Mg2HgPPt6Au3 (space group #6) / ML-DFT-r2SCAN / formation energy with SOC: -0.4 eV/atom
Ca3In8Ag24Pt21 (space group #2) / ML-DFT-r2SCAN / formation energy with SOC: -0.3 eV/atom
RuSnTe4 (space group #10) / ML-r2SCAN+rVV10 / formation energy with SOC: -0.2 eV/atom
Ca2TiZr4Ga3 (space group P-4m2) / ML-DFT-r2SCAN / formation energy with SOC: -0.3 eV/atom